{"compound": "La3GaAs4", "space_group": "Cmmm", "method": "ML-r²SCAN", "percentage of solar radiation absorbed by an opaque slab [%]": 61}
{"compound": "Sr3Ni4Cu4", "space_group": "I-43m", "method": "ML-r²SCAN", "percentage of solar radiation absorbed by an opaque slab [%]": 39}
{"compound": "Rh3Ag4Zn2", "space_group": "P-42m", "method": "ML-r²SCAN", "percentage of solar radiation absorbed by an opaque slab [%]": 35}
{"compound": "NaNi4As12", "space_group": "Im-3", "method": "ML-r²SCAN", "percentage of solar radiation absorbed by an opaque slab [%]": 42}
{"compound": "TiAl2Si6", "space_group": "C222", "method": "ML-r²SCAN", "percentage of solar radiation absorbed by an opaque slab [%]": 42}
{"compound": "Y3Pu2AlIn8Co8", "space_group": "I4mm", "method": "ML-r²SCAN", "percentage of solar radiation absorbed by an opaque slab [%]": 45}
{"compound": "Pt2CoSn4", "space_group": "C2/m", "method": "ML-r²SCAN", "percentage of solar radiation absorbed by an opaque slab [%]": 40}
{"compound": "TiMoSi", "space_group": "Pnma", "method": "ML-r²SCAN", "percentage of solar radiation absorbed by an opaque slab [%]": 43}
{"compound": "MgCoRuSn", "space_group": "F-43m", "method": "ML-r²SCAN", "percentage of solar radiation absorbed by an opaque slab [%]": 44}
{"compound": "Au4Cu3Ga", "space_group": "I4/mmm", "method": "ML-r²SCAN", "percentage of solar radiation absorbed by an opaque slab [%]": 21}
{"compound": "Mg8Ir2Ag", "space_group": "Cmmm", "method": "ML-r²SCAN", "percentage of solar radiation absorbed by an opaque slab [%]": 33}
{"compound": "NdCu10Zn2", "space_group": "Fmmm", "method": "ML-r²SCAN", "percentage of solar radiation absorbed by an opaque slab [%]": 27}